Properties predicted by machine learning for materials that may not exist (not first-principles results):

Calculations on the (101) surface of BaCaZn2O4 (P21/m) with ML-r²SCAN yield an ionization energy of 4.09 eV.
Calculations on the (2-11) In2Se5Ti surface (P-1, no. 2) with ML-r2SCAN+rVV10 yield an ionization energy of 5.92 eV.
With ML-r²SCAN, we obtain for the (100) surface of Mg3Ti2O7 (Cmcm) an ionization energy of 6.17 eV.
Calculations on the (110) face of Na3N (sodium nitride) (Pm-3n, no. 223) with ML-r²SCAN yield an ionization energy of 2.21 eV.
With ML-r²SCAN, we obtain for the (100) BiSi surface (C2/m, no. 12) an ionization energy of 4.39 eV.
Calculations on the (100) ISY surface (I4_1/a, no. 88) with ML-r²SCAN yield an ionization energy of 6.42 eV.
Calculations on the (02-21) surface of Sn15GeS32 (R-3m) with ML-r²SCAN yield an ionization energy of 5.93 eV.
With ML-r2SCAN+U+rVV10, we obtain for the (001) Cd4H16MgMn3O16 surface (Pm, no. 6) an ionization energy of 4.65 eV.
With ML-r²SCAN, we obtain for the (101) surface of AlGeLuO5 (Pnma) an ionization energy of 6.68 eV.
Calculations on the (0001) GaO3Sc surface (R-3, no. 148) with ML-r²SCAN yield an ionization energy of 6.76 eV.
With ML-r²SCAN, we obtain for the (100) AgMg2S4Sc surface (P2/m, no. 10) an ionization energy of 5.39 eV.
Calculations on the (100) As2BaZn2 surface (Pnma, no. 62) with ML-r2SCAN+rVV10 yield an ionization energy of 3.27 eV.
With ML-r²SCAN, we obtain for the (001) GeO4Tc surface (C2/m, no. 12) an ionization energy of 6.37 eV.
Calculations on the (10-14) KLuTe2 surface (R-3m, no. 166) with ML-r²SCAN yield an ionization energy of 4.74 eV.
Calculations on the (001) Ba7Mo4N16Sr5 surface (P2_1, no. 4) with ML-r²SCAN yield an ionization energy of 2.20 eV.
Calculations on the (0001) O4Ra2Th surface (R-3m, no. 166) with ML-r²SCAN yield an ionization energy of 3.09 eV.
Calculations on the (100) Br4CsY surface (Cmmm, no. 65) with ML-r²SCAN yield an ionization energy of 6.94 eV.
Calculations on the (111) CoCr3Mo2O12 surface (Fmm2, no. 42) with ML-r²SCAN yield an ionization energy of 5.87 eV.
With ML-r2SCAN+rVV10, we obtain for the (11-20) ordered ZnTe0.25Se0.75 surface (R3m, no. 160) an ionization energy of 5.56 eV.
Calculations on the (310) Ag2MgS3SiTe surface (Cm, no. 8) with ML-r²SCAN yield an ionization energy of 5.54 eV.
Calculations on the (10-11) face of MgO (magnesium oxide) (P6_3/mmc, no. 194) with ML-r2SCAN+U yield an ionization energy of 4.77 eV.
With ML-r2SCAN+rVV10, we obtain for the (001) As2Ba4O surface (I4/mmm, no. 139) an ionization energy of 2.80 eV.
Calculations on the (101) Ge9Hg3S24Sn4 surface (P2_1/m, no. 11) with ML-r²SCAN yield an ionization energy of 5.56 eV.
Calculations on the (0001) CsInO8W2 surface (P-3m1, no. 164) with ML-r²SCAN yield an ionization energy of 6.64 eV.
With ML-r2SCAN+U+rVV10, we obtain for the (20-1) Al6Cl27LiMn4 surface (P2_1, no. 4) an ionization energy of 7.41 eV.
With ML-r²SCAN, we obtain for the (230) Be3CdMg2Te6 surface (Pmc2_1, no. 26) an ionization energy of 5.71 eV.
With ML-r²SCAN, we obtain for the (10-14) surface of RuZn2H6 (R-3) an ionization energy of 5.94 eV.
Calculations on the (112) AlCa3Sb4Sc surface (Pnma, no. 62) with ML-r2SCAN+rVV10 yield an ionization energy of 4.12 eV.
With ML-r2SCAN+rVV10, we obtain for the (001) surface of Cs2La2HfS6 (C2/m) an ionization energy of 2.76 eV.
With ML-r2SCAN+rVV10, we obtain for the (100) face of GaVO4 (gallium vanadate) (P2_12_12_1, no. 19) an ionization energy of 8.20 eV.
Calculations on the (110) Al4Ga6Mg2O20Sr3 surface (P-1, no. 2) with ML-r²SCAN yield an ionization energy of 6.04 eV.
With ML-r2SCAN+rVV10, we obtain for the (010) BiCdSbTe surface (Pmn2_1, no. 31) an ionization energy of 4.76 eV.